Estimated by a model fitted to DFT

Compound  Symmetry  System  Theory  Remark  Result
rutile tin dioxide  -  Sb_{Sn}–Ti_{Sn} pair  ML-estimated HSE06  -  association energy for Sb_{Sn}• + Ti_{Sn}• -> (Sb_{Sn}-Ti_{Sn})•• (> 0 is attractive) -0.19 eV
sinoite (disilicon dinitride oxide)  -  Cl_{N}–Sn_{Si} pair  ML-predicted HSE06  shallow levels aren't counted  (0/2−) thermodynamic transition level above the valence band edge 5.22 eV
diamond (carbon)  -  B_{C}–Cuᵢ pair  ML-predicted HSE06  -  association energy for B_{C}′ + Cuᵢ• -> (B_{C}-Cuᵢ)× (> 0 is attractive) 1.64 eV
zinc-blende SiGe  F-43m  Bi on Si's site next to Mg on Si's site, an ordered alloy  ML-predicted HSE06  -  association energy for EF at the VBM (> 0 is attractive) 0.23 eV
wurtzite beryllium oxide  P6₃mc  interstitial Pd diffusion, doubly positive  ML-estimated r2SCAN  -  migration barrier 1.53 eV
2H-aluminum nitride  -  Feᵢ–Liᵢ pair  ML-predicted HSE06  -  association energy for neutral pair from neutral constituents (> 0 is attractive) 0.65 eV
cubic yttrium oxide  -  S_{O}–Feᵢ pair  estimated HSE06  -  association energy for S_{O}•• + Feᵢ•• -> (S_{O}-Feᵢ)•••• (> 0 is attractive) -0.61 eV
IGZO (InGaZnO₄)  P2/m  Ag_{Ga}–N_{O} pair, long-range-ordered alloy  ML-predicted HSE06  shallow levels aren't counted  (3+/2+) thermodynamic transition level above the valence band edge 1.18 eV
β-silicon nitride  -  Al_{Si}–Be_{Si} pair  ML-HSE06  -  association energy for EF at midgap (> 0 is attractive) -1.29 eV
wurtzite gallium nitride  -  Y_{Ga}–Gaᵢ pair  ML-predicted HSE06  -  association energy for EF at the VBM (> 0 is attractive) 1 eV
alpha-quartz SiO2  P3221  N on O's site next to interstitial Cu  ML-HSE06  -  association energy for N_{O}× + Cuᵢ• -> (N_{O}-Cuᵢ)• (> 0 is attractive) 1.33 eV
hexagonal lanthanum oxide  -  As_{La}–Li_{La} pair  surrogate HSE06  -  association energy for As_{La}′′ + Li_{La}′′ -> (As_{La}-Li_{La})′′′′ (> 0 is attractive) -0.03 eV
bixbyite scandium oxide  Ia3̄  interstitial Ca diffusion, doubly positive  ML-HSE06  -  migration barrier 1.79 eV
monoclinic zirconia  P2₁/c  Al_{Zr}–Ta_{Zr} pair  ML-HSE06  -  association energy for EF at the CBM (> 0 is attractive) 0.09 eV
alpha-Al2O3  R-3c  Cu on Al's site next to N on O's site  ML-predicted HSE06  shallow levels aren't counted  (2+/+) thermodynamic transition level above the valence band edge 1.75 eV
zinc-blende boron arsenide  F4̄3m  vacancy-assisted diffusion of substitutional Cu on B sites, singly negative  estimated r2SCAN  -  migration barrier 3.47 eV